crystal  space group  case  theory  remark  result
Ge₃O₁₆Sr₄Ti₃  P1, triclinic  -  ML-r²SCAN  -  static dielectric constant 29
In₀.₁₂₅Al₀.₈₇₅As₀.₅Sb₀.₅/In₀.₉₃₇₅Al₀.₀₆₂₅P heterojunction on a (001) InP substrate  -  -  ML-HSE06 with spin–orbit coupling  this method failed a lab check  valence band offset (In₀.₁₂₅Al₀.₈₇₅As₀.₅Sb₀.₅ relative to In₀.₉₃₇₅Al₀.₀₆₂₅P) 0.5 eV
CaSe₄Tb₂  P2/m, monoclinic  (101) face, from the bulk band edges  ML-r2SCAN+rVV10  4f levels left out  ionization energy 5.6 eV
amorphous As60Sb12Ga20Te8  -  -  ML-r2SCAN+D3  a learned potential made the glass  predicted bandgap without tail states 1.3 eV
amorphous Si₄₅Co₂₄B₃₁  -  -  ML-r²SCAN  a learned potential made the glass  formation energy 0.1 eV per atom
a-HfO₂ covered by W₃Si  -  -  ML-r²SCAN  a learned potential made the glass  work of separation with slabs frozen at the interface geometry 2.1 J m-2
Ba₂Cs₃S₆U  C2/m, monoclinic  Ba–Cs exchange defect, charge: 0  ML-r2SCAN+rVV10  -  energy required to interchange two atoms on nearby lattice sites 0.3 eV
monolayer GeSe on PdTe2  -  -  ML-r2SCAN+rVV10  -  unrelaxed interfacial cleavage energy 0.4 J m-2
InLa₂S₆Sc  R3, rhombohedral  -  ML-r²SCAN  -  predicted bandgap 2.3 eV
gallium antimonide  P6₃mc, hexagonal  native Ga interstitial  ML-DD-RSH-CAM  further charges may be stable  trap level Et − Ev (0/+1) 0.8 eV
amorphous Hf51Al38Ta11 oxide  -  -  ML-r2SCAN with HSE06's shift  a learned potential made the glass; this method failed a lab check  predicted optical gap E_opt from Tauc extrapolation 5.2 eV
InPt₂Sr  P6₃/mmc, hexagonal  (112̄0) face  ML-r²SCAN  -  γ_surf 1.0 J m-2
LaSi₆Th₂  I4₁/amd, tetragonal  (116) face  ML-r²SCAN  -  CO adsorption energy (r2SCAN) -1.1 eV
amorphous Al51Ge49 oxynitride with 40% N  -  -  ML-HSE  a learned potential made the glass  predicted electronic gap counting tail states 3.7 eV
amorphous Ta62Al29Si9 oxide  -  -  ML-r²SCAN  a learned potential made the glass  static relative permittivity εr 13
CaFeO₅Ta  C2/c, monoclinic  -  ML-HSE  -  electronic contribution to the dielectric constant 4.1